Machine-learning estimates, not calculations

Q: What does ML-predicted r2SCAN+rVV10 give for BiPO₄(10-10) (P3₁21) with an InGaO₃(10-12) (P6₃/mmc) overlayer?
A: The ideal work of separation is 1.1 J/m^2.

Q: What does ML-predicted r2SCAN+rVV10 give for R-3m Y2C(10-14) on P42/mmc PtS(101) (remark: this method failed a lab check: work of separation)?
A: The ideal work of separation is 3.2 J/m^2.

Q: What does ML-predicted r2SCAN+rVV10 give for Ir₂P(111) (Fm-3m) with a Mo₃Si(100) (Pm-3n) overlayer?
A: The ideal work of separation is 4.6 J/m^2.

Task: estimate the ML-predicted r2SCAN+rVV10 result for Na₂Se(111) (Fm-3m) with a BeTe(111)B (F-43m) overlayer.
Answer: ideal work of separation 0.7 J/m^2

Q: What does ML-predicted r2SCAN+rVV10 give for CuSe₂(101) (Pnnm) with an Ag₃Sn(001) (Pmmn) overlayer?
A: The ideal work of separation is 0.9 J/m^2.

Q: What does ML-predicted r2SCAN+rVV10 give for Cu₂O(111) (Pn-3m) with a SiC(111)A (F-43m) overlayer?
A: The ideal work of separation is 2.8 J/m^2.

Q: What does ML-predicted r2SCAN+rVV10 give for AcCl₃(10-10) (P6₃/m) with a Ni(111) (Fm-3m) overlayer (remark: this method failed a lab check: work of separation)?
A: The ideal work of separation is 0.7 J/m^2.

Q: What does ML-predicted r2SCAN+rVV10 give for HfB₂(0001) (P6/mmm) with an IrSi(101) (Pnma) overlayer?
A: The ideal work of separation is 5.2 J/m^2.

Task: estimate the ML-predicted r2SCAN+rVV10 result for Na(110) on top of ZnO(11−20) (remark: this method failed a lab check: a work of adhesion's change between two substrates).
Answer: ideal work of separation 0.9 J/m^2

Q: What does ML-predicted r2SCAN+rVV10 give for Hf(0001) on NaCl(110) (rock salt structure) (remark: this method failed a lab check: a work of adhesion's change between two substrates)?
A: The ideal work of separation is 0.8 J/m^2.

Task: estimate the ML-predicted r2SCAN+rVV10 result for Si(100) (Fd-3m) with an InTe(100) (Fm-3m) overlayer (remark: this method failed a lab check: work of separation).
Answer: ideal work of separation 1.2 J/m^2

Task: estimate the ML-predicted r2SCAN+rVV10 result for Pnma PtSi(100) on Fd-3m Si(110) (remark: this method failed a lab check: work of separation).
Answer: ideal work of separation 2.7 J/m^2

Task: estimate the ML-predicted r2SCAN+rVV10 result for I41/amd CaCrO4(100) on Pmn21 Cu2MgSiS4(010).
Answer: ideal work of separation 0.6 J/m^2

Q: What does ML-predicted r2SCAN+rVV10 give for I-42m Cu2CdGeSe4(001) on P4/nmm LiOH(001)?
A: The ideal work of separation is 0.2 J/m^2.

Task: estimate the ML-predicted r2SCAN+rVV10 result for P6/mmm TaB2(10-11) on Fm-3m Pt(110).
Answer: ideal work of separation 4.2 J/m^2

Task: estimate the ML-predicted r2SCAN+rVV10 result for TeO₂(110) (P4₁2₁2) with an AgScSe₂(10-10) (P-3m1) overlayer.
Answer: ideal work of separation 0.8 J/m^2

Task: estimate the ML-predicted r2SCAN+rVV10 result for Pb(100) (Fm-3m) with a LaPb₃(100) (Pm-3m) overlayer.
Answer: ideal work of separation 1.3 J/m^2

Q: What does ML-predicted r2SCAN+rVV10 give for CuInSe₂(101) (I-42d) with a NiGe(101) (Pnma) overlayer (remark: this method failed a lab check: work of separation)?
A: The ideal work of separation is 1.3 J/m^2.

Q: What does ML-predicted r2SCAN+rVV10 give for MgAl₂O₄(110) (Fd-3m) with an AlInP₂(100) (P-4m2) [zincblende (110)] overlayer?
A: The ideal work of separation is 1.6 J/m^2.

Task: estimate the ML-predicted r2SCAN+rVV10 result for Fm-3m Pt(111) on Fd-3m LaNi2(110).
Answer: ideal work of separation 4.2 J/m^2

Q: What does ML-predicted r2SCAN+rVV10 give for Tl(0001) on NbC(001) (rock salt structure) (remark: this method has passed no lab check, and failed one on pairs that react)?
A: The ideal work of separation is 1 J/m^2.

Task: estimate the ML-predicted r2SCAN+rVV10 result for LuNbO₄(010) (C2/c) with a Si(111) (Fd-3m) overlayer.
Answer: ideal work of separation 1.2 J/m^2

Task: estimate the ML-predicted r2SCAN+rVV10 result for F-43m SiC(110) on Fm-3m CsH(100).
Answer: ideal work of separation 1.3 J/m^2

Q: What does ML-predicted r2SCAN+rVV10 give for LaSF(001) (P4/nmm) with a Sr₂Nb₂O₇(010) (Cmc2₁) overlayer?
A: The ideal work of separation is 0.4 J/m^2.